Predictions of a model fitted to DFT for materials that may not exist (not calculations)

With ML-r2SCAN, we obtain for Sr3ZnON2 (#123) a static permittivity of 18.3. Calculations on Na2Co(SeO4)2 (#2) with ML-r2SCAN+U+rVV10 and PBEsol+U yield a static permittivity of 7.3. Calculations on LiCO2N5 (#14) with ML-r2SCAN yield a static permittivity of 4.48. With ML-r2SCAN and PBEsol+U, we obtain for Sr2MnZrS5 (#36) a static permittivity of 25.7. Calculations on Cd2Si2As3P (#5) with ML-r2SCAN yield a static permittivity of 13.1. Calculations on SnGe12S17 (#42) with ML-r2SCAN+D4 yield a static permittivity of 18.5. Calculations on SiB2O5 (#5) with ML-r2SCAN yield a static permittivity of 5.00. Calculations on CuZn2(AsO4)2 (#2) with ML-r2SCANh yield a static permittivity of 7.9. Calculations on Rb2Eu(CO3)2 (#166) with ML-r2SCAN yield a static permittivity of 8.1. With ML-r2SCAN+U and HSE06, we obtain for CuFe2Cl6 (#9) a static permittivity of 5.94. Calculations on Ag2W2O7 (P21/c) with ML-r2SCANh yield a static permittivity of 21.3. Calculations on BaSi(BO3)2 (#148) with ML-r2SCAN yield a static permittivity of 9.7. With ML-r2SCAN and r2SCAN+rVV10, we obtain for Mg2Tl2Te5 (P-3m1) a static permittivity of 25.3. With ML-r2SCAN, we obtain for Y3BiO6 (#148) a static permittivity of 23.2. With ML-r2SCAN+rVV10, we obtain for NdSbTe (#62) a static permittivity of 24.1. Calculations on Ba4PdRuO8 (#3) with ML-r2SCAN+U and HSE06 yield a static permittivity of 17.4. Calculations on SrCaY2O5 (#7) with ML-r2SCAN yield a static permittivity of 21.2. Calculations on InAlSnO4 (#7) with ML-r2SCAN and r2SCAN+rVV10 yield a static permittivity of 13.5. Calculations on Mg3CoO4 (#221) with ML-r2SCAN+U, with HSE06's ε∞ yield a static permittivity of 10.4. With ML-r2SCAN and r2SCAN+rVV10, we obtain for BeZn2CdS4 (#1) a static permittivity of 8.6. Calculations on AgScSiO4 (I-4) with ML-r2SCAN yield a static permittivity of 7.6. Calculations on SrCo2(AsO4)2 (#148) with ML-r2SCAN+U and HSE06 yield a static permittivity of 15.4. Calculations on Ca2Sc6W2O17 (R-3) with ML-r2SCAN yield a static permittivity of 27.4. With ML-r2SCAN and r2SCAN+rVV10, we obtain for K2PtS2 (#71) a static permittivity of 8.3.